Crystal; Space group; System; Theory; Remark; Result
Ca2FeCoAs2; P6_3/mmc; -; ML-HSE06 with spin-orbit coupling; -; predicted band gap 0.0 eV
BaYAlTiO6; Cm; -; ML-r2SCAN meta-GGA; without LO-TO splitting; highest optical phonon frequency at Γ 782 1/cm
ScNiP; F-43m; -; ML-r2SCAN meta-GGA; -; electronic contribution to the dielectric constant 16
Li4Hg3V3O12Cl; P-43n; neutral missing O atom, at the O-rich extreme; ML-r²SCANh; -; E_f 2.8 eV